Machine-learning estimates, not calculations

Task: estimate the ML-estimated r2SCAN+rVV10 result for P42/mnm RuO2(101) on P-3m1 Mg3Sb2(01-11) (remark: this method failed a lab check: work of separation).
Answer: work of separation 1.89 J/m^2

Q: What does ML-estimated r2SCAN+rVV10 give for GaN(100) [F-43m] covered by SrGa4(112) [I4/mmm] (remark: this method failed a lab check: work of separation)?
A: The work of separation is 3.1 J/m^2.

Q: What does ML-estimated r2SCAN+rVV10 give for Sb2Se3(101) [Pnma] covered by ScSb(100) [Fm-3m] (remark: this method failed a lab check: work of separation)?
A: The work of separation is 0.54 J/m^2.

Q: What does ML-estimated r2SCAN+rVV10 give for HfMo2(111) [Fd-3m] covered by ScRh3(111) [Pm-3m]?
A: The work of separation is 5.2 J/m^2.

Q: What does ML-estimated r2SCAN+rVV10 give for Fm-3m YPo(100) on I41/amd Mg2NF(001) (remark: this method failed a lab check: work of separation)?
A: The work of separation is 0.71 J/m^2.

Q: What does ML-estimated r2SCAN+rVV10 give for SiC(110) [F-43m] covered by GaO2H(100) [Pnma]?
A: The work of separation is 4.01 J/m^2.

Task: estimate the ML-estimated r2SCAN+rVV10 result for Fd-3m ZrMo2(111) on I-42d CuGaS2(103) (remark: this method failed a lab check: work of separation).
Answer: work of separation 3.38 J/m^2

Q: What does ML-estimated r2SCAN+rVV10 give for SiO2(001) [P4_12_12] covered by Tl(0001) [P6_3/mmc] (remark: this method failed a lab check: work of separation)?
A: The work of separation is 0.77 J/m^2.

Task: estimate the ML-estimated r2SCAN+rVV10 result for Cu2ZnGeSe4(101) [I-42m] covered by HfGe2(010) [Cmcm] (remark: this method failed a lab check: work of separation).
Answer: work of separation 1.87 J/m^2

Task: estimate the ML-estimated r2SCAN+rVV10 result for F-43m CdTe(110) on P42/mnm MgF2(110).
Answer: work of separation 0.54 J/m^2

Task: estimate the ML-estimated r2SCAN+rVV10 result for Fm-3m Ca(100) on P4/nmm LaOCl(001) (remark: this method failed a lab check: work of separation).
Answer: work of separation 0.47 J/m^2

Q: What does ML-estimated r2SCAN+rVV10 give for Cmcm Fe3Al2Si4(010) on I4/mmm La2O2Te(103) (remark: this method failed a lab check: work of separation)?
A: The work of separation is 1.47 J/m^2.

Q: What does ML-estimated r2SCAN+rVV10 give for SiC(111)B [F-43m] covered by SnF3(111) [Fm-3m]?
A: The work of separation is 1.84 J/m^2.

Task: estimate the ML-estimated r2SCAN+rVV10 result for Nb2AlC(0001) [P6_3/mmc] covered by W2B(101) [I4/mcm].
Answer: work of separation 5.7 J/m^2

Task: estimate the ML-estimated r2SCAN+rVV10 result for Fe(110) on Mg-ended MgB2(0001) (aluminium diboride structure) (remark: this method has passed no lab check, and failed one on pairs that react).
Answer: work of separation 3.11 J/m^2

Q: What does ML-estimated r2SCAN+rVV10 give for F-43m InP(100) on P4/nmm CaHCl(001)?
A: The work of separation is 0.21 J/m^2.

Q: What does ML-estimated r2SCAN+rVV10 give for Pnma TiSi(210) on Fm-3m Ac(111)?
A: The work of separation is 2.1 J/m^2.

Q: What does ML-estimated r2SCAN+rVV10 give for Ru(0001) [P6_3/mmc] covered by TaO2(110) [P4_2/mnm]?
A: The work of separation is 2.15 J/m^2.

Task: estimate the ML-estimated r2SCAN+rVV10 result for Os(10-10) [P6_3/mmc] covered by Co2AlSi2(11-20) [P-3m1].
Answer: work of separation 4.57 J/m^2

Q: What does ML-estimated r2SCAN+rVV10 give for P6/mmm MgB2(10-11) on Fm-3m LiF(100) (remark: this method failed a lab check: work of separation)?
A: The work of separation is 0.57 J/m^2.

Q: What does ML-estimated r2SCAN+rVV10 give for LaCuO2(01-12) [R-3m] covered by TiAl(110) [P4/mmm] (remark: this method failed a lab check: work of separation)?
A: The work of separation is 1.75 J/m^2.

Task: estimate the ML-estimated r2SCAN+rVV10 result for a Ni(001) coating on WSi-ended W5Si3(110) (remark: this method has passed no lab check, and failed one on pairs that react).
Answer: work of separation 4.97 J/m^2

Task: estimate the ML-estimated r2SCAN+rVV10 result for Cmcm TaB(001) on Immm Ti3B4(001).
Answer: work of separation 4.24 J/m^2

Task: estimate the ML-estimated r2SCAN+rVV10 result for In4Sn3O12(001) [P-1] covered by CoPt(101) [P4/mmm] (remark: this method failed a lab check: work of separation).
Answer: work of separation 1.74 J/m^2